Estimated by a model fitted to DFT

Crystal  Functional  Remark  Work of separation [J/m²]
KCl(110) covered by SmRh(111)  surrogate r²SCAN+rVV10  this method failed a lab check: work of separation  0.67
CuPd(110) on WO3(−101) (monoclinic tungsten trioxide structure)  surrogate r²SCAN+rVV10  this method failed a lab check: a work of adhesion's change between two substrates  0.7
Rh(111) on top of WC-terminated W₂C(110) (ζ-Fe2N type)  surrogate r²SCAN+rVV10  this method has passed no lab check, and failed one on pairs that react  4.78
WO₃(001) covered by Ta(100)  surrogate r²SCAN+rVV10  this method failed a lab check: work of separation  2.27
Gd₂Ti₂O₇(110) covered by K₃AuO(110)  surrogate r²SCAN+rVV10  -  1.24
LaSn₃(110) covered by Pt(110)  surrogate r²SCAN+rVV10  -  3.81
Pt₂Ge₃(100) covered by Mg(101̄0)  surrogate r²SCAN+rVV10  -  2.4
VRh₃(111) covered by Pt(111)  surrogate r²SCAN+rVV10  -  4.86
BaNbO₃(100) covered by V(100)  surrogate r²SCAN+rVV10  -  4.21
Cu₃Au(100) covered by HoTe(100)  surrogate r²SCAN+rVV10  -  1.96
Fm-3m TaC(100) on P63/mmc NbSe2(0001)  surrogate r²SCAN+rVV10  -  1.37
Be(101̄0) covered by Ta₄N₅(001)  surrogate r²SCAN+rVV10  -  3.14
InAs(110) covered by TiN(100)  surrogate r²SCAN+rVV10  this method failed a lab check: work of separation  0.79
VN(100) covered by Ag₂F(101̄0)  surrogate r²SCAN+rVV10  -  1.87
Pt₂Ge(112̄1) covered by Mg(101̄1)  surrogate r²SCAN+rVV10  -  2.89
BaPd(010) covered by LaRh₂(111)  surrogate r²SCAN+rVV10  -  1.52